K2Mg5In3 in I4/mmm / ML-r²SCAN / bulk modulus 22 GPa
CsKTa2F12 in C2/c / ML-r²SCAN / bulk modulus 18 GPa
CsK2Ag2GaS4 in P21/c / ML-r2SCAN+rVV10 / bulk modulus 23 GPa
K₂Na₃AuO₄ in C2/m / ML-r²SCAN / bulk modulus 49 GPa
Sr₁₅CaCu₁₆O₂₄ in Cm / ML-r²SCAN / bulk modulus 71 GPa
CaHf₂O₂ in R-3m / ML-r²SCAN / bulk modulus 156 GPa
Au₄Al₃ in R-3m / ML-r²SCAN / bulk modulus 127 GPa
Ru₂TiSn in P6₃/mmc / ML-r2SCAN+rVV10 / bulk modulus 199 GPa